Estimates, from a fitted model

Columns: ML-estimated band gap [eV]; ML-estimated Youngs modulus [gigapascals]; ML-estimated fusion temperature [K]
As0.95P0.05Se, 1.8 23.2 601
La1.96Nd0.04Co2Se2O3, 1.4 107 1743
Ni0.94Pd0.06I2, 2.0 27.1 864
AlAgHg2Se4, 1.0 43.9 1129
K2HfBr6, 3.9 18.4 1002
Gd0.98Eu0.01Tb0.01Al0.99Ga0.01O3, 7.1 294 2236
Eu3Te2O9, 2.8 121 1566
Cs2LiYI6, 4.1 17.6 924
La2FeS4, 1.2 83 1752
Ca3MoO6, 2.9 157 2280
Na2CaCr2O8, 2.5 58 1102
PbSbBrS2, 1.8 38.2 842
CsBH8N4, 4.6 25.8 625
Tl2HfTe3, 0.42 37.7 1182
Tl2CuSbS3, 1.3 28.8 741
CsP0.75As0.25Se4, 2.0 16.8 722